Estimates from a network trained on simulations for materials that may not exist (not first-principles results)

With ML-r²SCAN+rVV10 with HSE06 band edges, we obtain for KPrTe2(0001) [R-3m] with a WB2(10-12) [P63/mmc] overlayer (remark: this method failed a lab check; 4f levels left out) an n-type barrier height of 1.75 eV.
Calculations on BeO(10-10) [P63mc] with a Li(100) [Im-3m] overlayer with ML-r²SCAN+rVV10 with HSE06 band edges (remark: this method failed a lab check) yield an n-type barrier height of 3.71 eV.
With ML-r²SCAN+rVV10 with HSE06 band edges, we obtain for Fm-3m Cu(111) on P4/nmm LaSF(001) (remark: this method failed a lab check) an n-type barrier height of -0.16 eV.
With ML-r²SCAN+rVV10 with HSE06 band edges, we obtain for Sr4P2O(001) [I4/mmm] with a TmTl(110) [Pm-3m] overlayer, lattice match 4 (remark: this method failed a lab check; 4f levels left out) an n-type barrier height of 0.12 eV.
Calculations on AgAlSe2(101) [I-42d] with an Yb(110) [Fm-3m] overlayer with ML-r²SCAN+rVV10 with HSE06 band edges (remark: this method failed a lab check) yield an n-type barrier height of 0.33 eV.
With ML-r²SCAN+rVV10 with HSE06 band edges, we obtain for Ca4Sb2O(001) [I4/mmm] with a CuAl(11-2) [C2/m] overlayer (remark: this method failed a lab check) an n-type barrier height of 0.51 eV.
With ML-r²SCAN+rVV10 with HSE06 band edges, we obtain for P63/mmc Nb4AlC3(0001) on I-42d CuAlSe2(110) (remark: this method failed a lab check) an n-type barrier height of 0.63 eV.
With ML-r²SCAN+rVV10 with HSE06 band edges, we obtain for Ga2O3(0001) [R-3c] with a Cu(110) [Fm-3m] overlayer (remark: this method failed a lab check) an n-type barrier height of 1.37 eV.
With ML-r²SCAN+rVV10 with HSE06 band edges, we obtain for Cu2WS4(001) [I-42m] with a CoPt(001) [P4/mmm] overlayer (remark: this method failed a lab check) an n-type barrier height of 0.83 eV.
Calculations on MgO(100) [Fm-3m] with a CuAl(11-2) [C2/m] overlayer, lattice match 2 with ML-r²SCAN+rVV10 with HSE06 band edges (remark: this method failed a lab check) yield an n-type barrier height of 2.87 eV.
Calculations on KAgO(101) [I4/mmm] with an AcH2(111) [Fm-3m] overlayer with ML-r²SCAN+rVV10 with HSE06 band edges (remark: this method failed a lab check) yield an n-type barrier height of 0.18 eV.
With ML-r²SCAN+rVV10 with HSE06 band edges, we obtain for In6S7(100) [P21/m] with a NdS(100) [Fm-3m] overlayer (remark: this method failed a lab check; 4f levels left out) an n-type barrier height of 0.02 eV.
Calculations on CuInTe2(110) [I-42d] with a HoRh(100) [Pm-3m] overlayer with ML-r²SCAN+rVV10 with HSE06 band edges (remark: this method failed a lab check; 4f levels left out) yield an n-type barrier height of 0.31 eV.
With ML-r²SCAN+rVV10 with HSE06 band edges, we obtain for HgF2(111) [Fm-3m] with a Pd16S7(110) [I-43m] overlayer (remark: this method failed a lab check) an n-type barrier height of -0.03 eV.
With ML-r²SCAN+rVV10 with HSE06 band edges, we obtain for ZnSiAs2(110) [I-42d] with a ThGe(100) [Fm-3m] overlayer (remark: this method failed a lab check) an n-type barrier height of 0.96 eV.
With ML-r²SCAN+rVV10 with HSE06 band edges, we obtain for GdNbO4(22-1) [C2/c] with a Rh(110) [Fm-3m] overlayer (remark: this method failed a lab check; 4f levels left out) an n-type barrier height of 1.74 eV.
Calculations on BaMoO4(001) [I41/a] with a Pt(100) [Fm-3m] overlayer with ML-r²SCAN+rVV10 with HSE06 band edges (remark: this method failed a lab check) yield an n-type barrier height of 1.76 eV.
With ML-r²SCAN+rVV10 with HSE06 band edges, we obtain for MgF2(101) [P42/mnm] with an YGe(111) [Cmcm] overlayer (remark: this method failed a lab check) an n-type barrier height of 2.41 eV.
With ML-r²SCAN+rVV10 with HSE06 band edges, we obtain for Fm-3m Co2MnGe(100) on Pna21 ZnCl2(010) (remark: this method failed a lab check) an n-type barrier height of 1.80 eV.
With ML-r²SCAN+rVV10 with HSE06 band edges, we obtain for Fm-3m Pt(100) on Fm-3m Li2Se(111), fit 4 (remark: this method failed a lab check) an n-type barrier height of 1.40 eV.
With ML-r²SCAN+rVV10 with HSE06 band edges, we obtain for Ca2GeO4(010) [Pnma] with a CoSi2(110) [Fm-3m] overlayer (remark: this method failed a lab check) an n-type barrier height of 1.32 eV.
With ML-r²SCAN+rVV10 with HSE06 band edges, we obtain for Ag2SiS3(001) [P21/c] with a Ni3Si(100) [Pm-3m] overlayer (remark: this method failed a lab check) an n-type barrier height of 1.00 eV.
With ML-r²SCAN+rVV10 with HSE06 band edges, we obtain for Sr3GeO(010) [Pnma] with a Mo(110) [Im-3m] overlayer (remark: this method failed a lab check) an n-type barrier height of 0.88 eV.
Calculations on Na2S(111) [Fm-3m] with a ScSb(100) [Fm-3m] overlayer with ML-r²SCAN+rVV10 with HSE06 band edges (remark: this method failed a lab check) yield an n-type barrier height of 1.65 eV.